{"compound": "S2Ge", "space_group": "Fm-3m", "method": "ML-r2SCAN, from the Fermi surface", "average plasma frequency [eV]": 3.22}
{"compound": "GaZn3La", "space_group": "I4mm", "method": "ML-r²SCAN", "intraband plasma frequency [eV]": 5.27}
{"compound": "Sn3Ni9Ac3Ge4", "space_group": "P-1", "method": "ML-r²SCAN", "intraband plasma frequency [eV]": 2.73}
{"compound": "W2Tc4Cu2Ti2Sr", "space_group": "R-3", "method": "ML-r²SCAN", "intraband plasma frequency [eV]": 2.97}
{"compound": "Au3Pd3Cd2Ba4", "space_group": "P3_112", "method": "ML-r2SCAN, from the Fermi surface", "average plasma frequency [eV]": 2.89}
{"compound": "Ir3Ni2Mg2", "space_group": "R-3m", "method": "ML-r²SCAN", "intraband plasma frequency [eV]": 3.91}
{"compound": "Ga3PtY4", "space_group": "Imm2", "method": "ML-r²SCAN", "intraband plasma frequency [eV]": 2.61}
{"compound": "Ag9Sn2As", "space_group": "P4/mmm", "method": "ML-r²SCAN", "intraband plasma frequency [eV]": 6.04}
{"compound": "AgGaZn2Mn3La3", "space_group": "I4mm", "method": "ML-r²SCAN", "intraband plasma frequency [eV]": 1.95}
{"compound": "CdCoSe4", "space_group": "P2/m", "method": "ML-r2SCAN+rVV10", "intraband plasma frequency [eV]": 2.95}
{"compound": "PtFe2V", "space_group": "F-43m", "method": "ML-r²SCAN", "intraband plasma frequency [eV]": 4.12}
{"compound": "Rh4ZrSr2Sb3", "space_group": "P-4m2", "method": "ML-r²SCAN", "intraband plasma frequency [eV]": 2.48}